# Neural-network predictions for known or invented materials (not first-principles results)

Fe₃MnO₇Sc (P1̄) was studied in ML-HSE, where its electronic permittivity equals 5.07.

Within ML-r2SCAN+U and HSE06, B₃Ca₂Co₃O₁₇Te₂ (P4̄m2) is found to have an electronic permittivity of 3.91.

Within ML-HSE, BaFeMnS₄ (C2/m) is found to have an electronic permittivity of 7.13.

BaF₁₃Nb₃ScSe₂ (P2₁) was studied in ML-HSE, where its electronic permittivity equals 3.02.